## rhombohedral antimony(0001)/fcc gold(111) stack
ML-r2SCAN+rVV10 results
Φ(Sb) − Φ(Au): -0.98 eV

## orthorhombic zirconium digermanide (010)/tetragonal VNi3(001) stack
ML-r2SCAN+rVV10 results
Φ(ZrGe2) − Φ(VNi3): -0.29 eV

## Fm-3m LaSe(100) on Fm-3m Co2MnGa(110)
ML-r2SCAN+rVV10 results
Φ(LaSe) − Φ(Co2MnGa): -2.44 eV

## Fd-3m ZrMo2(111) on P63/mmc V2AlC(0001)
ML-r2SCAN+rVV10 results
Φ(ZrMo2) − Φ(V2AlC): -0.14 eV

## cubic tantalum carbide (100)/hexagonal tungsten mononitride (0001) stack
ML-r2SCAN+rVV10 results
Φ(TaC) − Φ(WN): -1.61 eV

## orthorhombic scandium monosilicide (111)/tetragonal Mo5Ge3(100) stack
ML-r2SCAN+rVV10 results
Φ(ScSi) − Φ(Mo5Ge3): -0.11 eV

## monoclinic Sr2Ru3O10(100)/rhombohedral antimony(0001) stack
ML-r2SCAN+rVV10 results
Φ(Sr2Ru3O10) − Φ(Sb): -0.30 eV

## Cu3Au-type PaIr3(110)/orthorhombic scandium digermanide (010) stack
ML-r2SCAN+rVV10 results
Φ(PaIr3) − Φ(ScGe2): -0.50 eV

## hexagonal palladium monotelluride (10-10)/tetragonal TaMoN(001) stack
ML-r2SCAN+rVV10 results
Φ(PdTe) − Φ(TaMoN): 2.24 eV

## tetragonal tin(100)/hexagonal hafnium(0001) stack
ML-r2SCAN+rVV10 results
Φ(Sn) − Φ(Hf): -0.51 eV

## cubic yttrium phosphide (100)/hexagonal ruthenium(10-10) stack, lattice match 4
ML-r2SCAN+rVV10 results
Φ(YP) − Φ(Ru): -0.86 eV

## orthorhombic BaPd(010)/cubic V3Sb(110) stack
ML-r2SCAN+rVV10 results
Φ(BaPd) − Φ(V3Sb): -1.71 eV

## tetragonal Ta3B2(111)/hexagonal magnesium(10-11) stack, lattice match 4
ML-r2SCAN+rVV10 results
Φ(Ta3B2) − Φ(Mg): 0.64 eV

## tetragonal tungsten monoboride (001)/monoclinic Ni3Sn4(100) stack, lattice match 2
ML-r2SCAN+rVV10 results
Φ(WB) − Φ(Ni3Sn4): 0.31 eV

## tetragonal titanium aluminide (110)/hexagonal titanium(10-11) stack, lattice match 3
ML-r2SCAN+rVV10 results
Φ(TiAl) − Φ(Ti): 0.13 eV

## D0a TaNi3(100)/B2 TiTc(111) stack, lattice match 3
ML-r2SCAN+rVV10 results
Φ(TaNi3) − Φ(TiTc): 0.70 eV